Please note that all values here are machine-learned estimates of the indicated method's results, not actual calculations or measurements. Some random noise has been added.

[surrogate DFT-HSE06] The binding energy Eb (energy cost of separating the pair) for neutral pair from neutral constituents for an interstitial palladium atom complexed with an interstitial platinum atom (Pd_i–Pt_i) in zinc blende Si0.5Ge0.5 (F-43m, modeled as an ordered alloy) is about 1.18 eV.
The surrogate DFT-HSE06 association energy (neutral defects, positive = bound) for the Sc(Ge)–Se(Si) pair in zinc-blende Si0.5Ge0.5 (F-43m, an ordered alloy) is about 2.4 eV.
Next is the Ti–Nb complex (Ti(i)–Nb(i)) in elemental silicon (Si), where surrogate DFT-HSE06 puts the binding energy (positive if they attract) (between neutral defects) at about 0.79 eV.
The surrogate DFT-HSE06 value of the association energy (isolated defects minus complex) for neutral pair from neutral constituents for the Nb–W complex (Nb_Si–Wᵢ) in zinc-blende Si₀.₅Ge₀.₅ (#216, ordered alloy) is 1.4 eV.
Note that the surrogate DFT-HSE06 interstitial-to-cluster binding energy for a single Ru interstitial held at a vacancy decorated with four Zn on adjacent substitutional sites in diamond-cubic germanium (remark: all defects neutral) is about 2.3 eV.
Method: surrogate DFT-HSE06; property: attachment energy (one extra neutral interstitial joining a neutral cluster, positive if bound); structure: the O interstitial trapped by the vacancy-dopant cluster Al2V in Si; value: 2.9 eV.
In this work, the binding energy of the complex (neutral defects, isolated defects minus complex) for La_Ge–Sc_i in zinc-blende SiGe (F-43m, No. 216, ordered alloy) at the surrogate DFT-HSE06 level is 2.8 eV.
With the surrogate DFT-HSE06 functional, the total association energy (energy released when the vacancy and all dopants come together, all species neutral) for a single In2As2V defect in diamond cubic Si works out to 6.6 eV.
System: Crᵢ-Bᵢ in diamond-cubic germanium; functional: surrogate DFT-HSE06; pair binding energy (energy cost of separating the pair) for neutral pair from neutral constituents: 2.0 eV.
The sequential binding energy (energy with which the preformed neutral cluster holds one further neutral interstitial) obtained with surrogate DFT-HSE06 for the C2V cluster in Ge after capturing the Zn interstitial is 4.78 eV.
If surrogate DFT-HSE06 is used for Pt in an interstitial position next to Au in an interstitial position in zinc-blende Si0.5Ge0.5 (F-43m, ordered alloy phase), the resulting binding energy (positive if they attract) (between neutral defects) is 1.6 eV.
Estimated incremental interstitial binding energy for the vacancy-dopant cluster Sb2V in diamond cubic Si with an extra O atom between lattice sites attached (remark: all defects neutral) (surrogate DFT-HSE06): 2.7 eV.
The surrogate DFT-HSE06 stepwise interstitial binding energy for a vacancy whose nearest neighbours include one Al in Si-I with the Zr_i defect attached (remark: all defects neutral) is 2.6 eV.
In surrogate DFT-HSE06, the binding energy (positive if they attract) (between neutral defects) associated with the Mn–W complex (Mn_i–W_Ge) in zinc blende Si0.5Ge0.5 (long-range-ordered alloy) is about 2.0 eV.
The surrogate DFT-HSE06 binding energy for neutral defects (positive if bound) for a Li substitutional complexed with a W substitutional ($\mathrm{Li_{Si}}$–$\mathrm{W_{Si}}$) in Si is about 1.91 eV.
